| formula | theory | remark | work of separation W_sep without relaxation [J/m^2] |
|---|---|---|---|
| amorphous SiO₂ with a Zr₃Ni metal gate | ML-r²SCAN | a learned potential made the glass | 2.88 |
| amorphous ZrO₂ with a Sr₃Y metal gate | ML-r²SCAN | a learned potential made the glass | 3.54 |
| amorphous ZrO₂ with a crystalline W₃Al metal gate | ML-r²SCAN | a learned potential made the glass | 3.10 |
| amorphous ZrO₂ with a BeCu metal gate | ML-r²SCAN | a learned potential made the glass | 2.64 |
| amorphous HfO₂ with an Al₃Mn metal gate | ML-r²SCAN | a learned potential made the glass | 1.79 |
| amorphous ZrO₂ with a crystalline IrRu metal gate | ML-r²SCAN | a learned potential made the glass | 1.63 |
| amorphous SiO₂ with a Be metal gate | ML-r²SCAN | a learned potential made the glass | 1.79 |
| amorphous SiO₂ with a crystalline HfMoN₂ metal gate | ML-r²SCAN | a learned potential made the glass | 1.38 |
| amorphous SiO₂ with a Pt₃Sc metal gate | ML-r²SCAN | a learned potential made the glass | 1.06 |
| crystalline W3TiCd4 on amorphous Al2O3 with 4.5 O/nm² between them | ML-r²SCAN | a learned potential made the glass | 2.28 |
| amorphous HfSiO₄ with a Ca₃Ir metal gate | ML-r²SCAN | a learned potential made the glass | 2.38 |
| amorphous ZrO₂ with a crystalline ZrAlC₂ metal gate | ML-r²SCAN | a learned potential made the glass | 3.53 |
| amorphous Al₂O₃ with a Hf₃Rh metal gate | ML-r²SCAN | a learned potential made the glass | 3.57 |
| crystalline Zr3Nb on amorphous HfO2 | ML-r²SCAN | a learned potential made the glass | 3.83 |
| CoMo on amorphous ZrO2 | ML-r²SCAN | a learned potential made the glass | 2.76 |
| amorphous ZrO₂ with a Cr₃Lu metal gate | ML-r²SCAN | a learned potential made the glass | 3.87 |